The numbers that follow are not calculations or measurements: all are machine-learned estimates of what the specified method would give. Some random noise has been added.

Result for a pair of adjacent defects in orthorhombic Si2N2O comprising As occupying one O site and the Si vacancy (remark: all defects neutral), surrogate HSE06 level, defect-pair binding energy: 8.0 eV.
Note that the surrogate HSE06 binding energy (energy released when two neutral defects form a neutral pair) for a complex of a single Ta adatom and the P-on-Te substitution at nearest-neighbour separation in monolayer MoTe2 is 0.7 eV.
With exchange and correlation described by surrogate HSE06, the neutral complex binding energy for the Cr_Ge substitutional defect and one Ga atom in place of a host Ge atom side by side in Ge is -0.21 eV.
Here the best-site segregation energy (interface minus semiconductor interior) for substitutional S on the Si site located at the Si(111)/Pt2Sn3 boundary (remark: an idealized interface) is given by surrogate r2SCAN as -1.4 eV.
Result for a defect pair in AlN (P63mc) with the B_i defect next to substitutional Bi on the N site, surrogate HSE06 level, pair binding strength (energy by which the neutral pair lies below its separate neutral constituents): 0.5 eV.
Our surrogate r2SCAN estimate of the segregation energy per dopant atom for Bi at a site normally held by Si at the interface that Si(001) forms with WGe2 (MoSi2 type) (remark: an idealized interface) is about -0.97 eV.
Result for Cu at an interstitial site at the interface of Ge(001) with an overlayer of amorphous Ga2O3 (remark: an idealized interface; a learned potential made the glass), surrogate r2SCAN level, interfacial dopant segregation energy: -1.6 eV.
